A fitted model's guesses for possibly hypothetical materials:

[ML-r2SCAN] Bi₂Ir₅Ca (space group I4/mmm): states at the Fermi level = 0.635 per eV per atom
[ML-r2SCAN] Pt₇Cr (space group I4/mmm): states at the Fermi level = 1.43 per eV per atom
[ML-r2SCAN] Bi₂Sn₄Ni₄Mg₃Sb₆ (space group Pm): states at the Fermi level = 0.381 per eV per atom
[ML-r2SCAN] YLa₃ (space group Pm3̄m): states at the Fermi level = 1.36 per eV per atom
[ML-r2SCAN] Ti2AlGa2Fe3Cu (space group I4/mmm): states at the Fermi level = 0.555 per eV per atom
[ML-r2SCAN] BiAgSn₁₄ (space group Amm2): states at the Fermi level = 0.401 per eV per atom
[ML-r2SCAN] Rh₄NiV₅ (space group Pmmm): states at the Fermi level = 0.93 per eV per atom
[ML-r2SCAN] Ni₃Si (space group I4/mmm): states at the Fermi level = 0.654 per eV per atom
[ML-r2SCAN] Zn₂Au₆Cu (space group Pmma): states at the Fermi level = 0.267 per eV per atom
[ML-r²SCAN+U] NbTi₁₅Ce₁₁O₅₂ (space group C2/m): states at the Fermi level = 0.419 per eV per atom
[ML-r2SCAN] Cu₂Pd₈Fe (space group C2/m): states at the Fermi level = 0.651 per eV per atom
[ML-r2SCAN] Ga₂ZnCu₂Pd₂ (space group C2/m): states at the Fermi level = 0.269 per eV per atom